These calculated values have been blurred a little, so none is exact

{"compound": "β-silicon nitride", "system": "vacancy–P defect pair (V_Si–P_Si)", "method": "approximate hybrid DFT (HSE06)", "remark": "the host may rearrange around P_Si–v_Si(0); P_Si–v_Si can rearrange into a lower defect; v_Si can rearrange into a lower defect", "binding energy (positive if they attract) (between neutral defects) [eV]": 5.15}
{"compound": "monoclinic hafnia", "space_group": "P2₁/c, #14", "system": "Si–Si defect pair (Si_Hf–Si_Hf)", "method": "approximate hybrid DFT (HSE06)", "binding energy (positive if they attract) (Si_Hf(-1) + Si_Hf(-1) → Si_Hf–Si_Hf(-2)) [eV]": 0.38}
{"compound": "w-aluminum nitride", "system": "O–B defect pair (O_N–B_Al)", "method": "approximate hybrid DFT (HSE06)", "binding energy (positive if they attract) (B_Al(0) + O_N(+1) → B_Al–O_N(+1)) [eV]": 1.08}
{"compound": "β-Ga2O3", "space_group": "C2/m", "system": "Be on Ga's site next to Cl on O's site", "method": "approximate hybrid DFT (HSE06)", "binding energy (positive if they attract) (Be_Ga(+1) + Cl_O(+1) → Be_Ga–Cl_O(+2)) [eV]": 0.66}
{"compound": "4H-silicon carbide", "space_group": "P6₃mc, #186", "system": "vacancy–F defect pair (V_C–F_C)", "method": "approximate hybrid DFT (HSE06)", "binding energy (positive if they attract) (F_C(+1) + v_C(+1) → F_C–v_C(+2)) [eV]": 1.05}
{"compound": "diamond cubic silicon", "space_group": "Fd3̄m, #227", "system": "Se–Ga defect pair (Se_Si–Ga_Si)", "method": "approximate hybrid DFT (HSE06)", "binding energy (positive if they attract) (Ga_Si(-1) + Se_Si(+2) → Ga_Si–Se_Si(+1)) [eV]": 1.42}
{"compound": "zincite (zinc(II) oxide)", "system": "Si–Ag defect pair (Si_Zn–Ag_Zn)", "method": "approximate hybrid DFT (HSE06)", "binding energy (positive if they attract) (between neutral defects) [eV]": 2.35}
{"compound": "diamond (carbon)", "system": "Ge–Be defect pair (Ge_C–Be_C)", "method": "approximate hybrid DFT (HSE06)", "binding energy (positive if they attract) (Be_C(-2) + Ge_C(0) → Be_C–Ge_C(-2)) [eV]": -0.84}
{"compound": "rocksalt magnesia", "system": "vacancy–F defect pair (V_O–F_O)", "method": "approximate hybrid DFT (HSE06)", "binding energy (positive if they attract) (Fermi level at the conduction band's bottom) [eV]": 0.23}
{"compound": "alpha-gallium(III) nitride", "system": "Sn–Sn defect pair (Sn_Ga–Sn_Ga)", "method": "approximate hybrid DFT (HSE06)", "binding energy (positive if they attract) (between neutral defects) [eV]": -0.23}
{"compound": "sapphire (aluminum oxide)", "system": "Zr–Ge defect pair (Zr_Al–Ge_Al)", "method": "approximate hybrid DFT (HSE06)", "binding energy (positive if they attract) (between neutral defects) [eV]": 2.88}
{"compound": "α-quartz silicon dioxide", "space_group": "P3₂21, #154", "system": "vacancy–Sn defect pair (V_Si–Sn_Si)", "method": "approximate hybrid DFT (HSE06)", "remark": "Sn_Si–v_Si(-4) may not be converged; Sn_Si–v_Si can rearrange into a lower defect; v_Si(-4) may not be converged", "binding energy (positive if they attract) (Fermi level at the conduction band's bottom) [eV]": 0.32}
{"compound": "cubic boron nitride", "system": "vacancy–Si defect pair (V_N–Si_B)", "method": "approximate hybrid DFT (HSE06)", "remark": "v_N can rearrange into a lower defect", "binding energy (positive if they attract) (between neutral defects) [eV]": 5.76}
{"compound": "disilicon dinitride oxide (Si₂N₂O)", "space_group": "Cmc2₁, #36", "system": "F–F defect pair (F_O–F_O)", "method": "approximate hybrid DFT (HSE06)", "binding energy (positive if they attract) (F_O(-1) + F_O(-1) → F_O–F_O(-2)) [eV]": -0.68}
{"compound": "monoclinic ZrO2", "space_group": "P21/c", "system": "Cl on O's site next to Sr on Zr's site", "method": "approximate hybrid DFT (HSE06)", "remark": "Cl_O–Sr_Zr(+1) has rearranged away from the named sites; the host may rearrange around Cl_O–Sr_Zr(+1); the host may rearrange around Sr_Zr(0)", "binding energy (positive if they attract) (Cl_O(+1) + Sr_Zr(0) → Cl_O–Sr_Zr(+1)) [eV]": 0.74}
{"compound": "diamond-cubic Ge", "space_group": "Fd-3m", "system": "vacancy of Ge next to a vacancy of Ge", "method": "approximate hybrid DFT (HSE06)", "remark": "v_Ge–v_Ge(0) may not be converged", "binding energy (positive if they attract) (between neutral defects) [eV]": 1.96}
{"compound": "HfZrO4", "space_group": "Pc", "system": "vacancy of O next to a vacancy of Zr, an ordered alloy", "method": "approximate hybrid DFT (HSE06)", "remark": "the host may rearrange around v_O–v_Zr(0); v_Zr(0) can rearrange into a lower defect; the host may rearrange around v_Zr(0); v_Zr can rearrange into a lower defect", "binding energy (positive if they attract) (between neutral defects) [eV]": 6.12}
{"compound": "hexagonal lanthana", "system": "Zr–F defect pair (Zr_La–F_O)", "method": "approximate hybrid DFT (HSE06)", "binding energy (positive if they attract) (F_O(+1) + Zr_La(+1) → F_O–Zr_La(+2)) [eV]": 0.08}
{"compound": "rutile germania", "space_group": "P4₂/mnm, #136", "system": "vacancy–N defect pair (V_O–N_O)", "method": "approximate hybrid DFT (HSE06)", "remark": "N_O–v_O(+4) may not be converged; N_O(+5) can rearrange into a lower defect; N_O(+5) may not be converged; the host may rearrange around N_O(+5)", "binding energy (positive if they attract) (Fermi level at the valence band's top) [eV]": -1.06}
{"compound": "zinc-blende SiGe", "space_group": "F-43m", "system": "B on Ge's site next to interstitial F, an ordered alloy", "method": "approximate hybrid DFT (HSE06)", "remark": "B_Ge–F_i can rearrange into a lower defect; F_i can rearrange into a lower defect", "binding energy (positive if they attract) (Fermi level at the conduction band's bottom) [eV]": -0.21}
{"compound": "wurtzite beryllia", "space_group": "P6₃mc, #186", "system": "F–B defect pair (F_O–B_Be)", "method": "approximate hybrid DFT (HSE06)", "remark": "B_Be–F_O can rearrange into a lower defect", "binding energy (positive if they attract) (B_Be(-1) + F_O(+1) → B_Be–F_O(0)) [eV]": 1.59}
{"compound": "InGaZnO4", "space_group": "P2/m", "system": "N on O's site next to Si on Ga's site, an ordered alloy", "method": "approximate hybrid DFT (HSE06)", "binding energy (positive if they attract) (N_O(-1) + Si_Ga(+1) → N_O–Si_Ga(0)) [eV]": 0.74}
{"compound": "antiferrodistortive STO", "system": "Sc–Al defect pair (Sc_Ti–Al_Ti)", "method": "approximate hybrid DFT (HSE06)", "remark": "sensitive to the host's soft mode; the perfect host can distort, which the reference lacks; the host may rearrange around Al_Ti–Sc_Ti(0)", "binding energy (positive if they attract) (Al_Ti(+1) + Sc_Ti(-1) → Al_Ti–Sc_Ti(0)) [eV]": 0.68}
{"compound": "ZrSiO4", "space_group": "I41/amd", "system": "F on O's site next to F on O's site", "method": "approximate hybrid DFT (HSE06)", "binding energy (positive if they attract) (F_O(+1) + F_O(+1) → F_O–F_O(+2)) [eV]": -0.44}
{"compound": "ZB gallium(III) arsenide", "system": "S–Be defect pair (S_As–Be_Ga)", "method": "approximate hybrid DFT (HSE06)", "binding energy (positive if they attract) (Be_Ga(-1) + S_As(+1) → Be_Ga–S_As(0)) [eV]": 0.52}
{"compound": "rutile stannic oxide", "space_group": "P4₂/mnm, #136", "system": "Ta–Al defect pair (Ta_Sn–Al_Sn)", "method": "approximate hybrid DFT (HSE06)", "binding energy (positive if they attract) (Fermi level at the valence band's top) [eV]": -0.22}
{"compound": "hafnon (hafnium orthosilicate)", "system": "Ti–Al defect pair (Ti_Hf–Al_Si)", "method": "approximate hybrid DFT (HSE06)", "binding energy (positive if they attract) (Al_Si(0) + Ti_Hf(0) → Al_Si–Ti_Hf(0)) [eV]": -0.09}
{"compound": "2H-tungsten diselenide", "system": "vacancy–Mo defect pair (V_W–Mo_W)", "method": "approximate hybrid DFT (HSE06)", "binding energy (positive if they attract) (between neutral defects) [eV]": -0.16}